Within ML-r2SCAN+rVV10, amorphous Si–P–O (19.8 at.% Si, 11.6 at.% P and 68.6 at.% O) (remark: a learned potential made the glass) is found to have a density of 2.35 g cm⁻³.